| Formula | Method | Remark | Gravimetric density [g/cm3] |
|---|---|---|---|
| amorphous Si51Al22Na14Fe13 oxide | ML-r²SCAN+rVV10 | a learned potential made the glass | 2.64 |
| a-ITZO (In:Sn:Zn = 79:17:4) | ML-r²SCAN+rVV10 | a learned potential made the glass | 6.82 |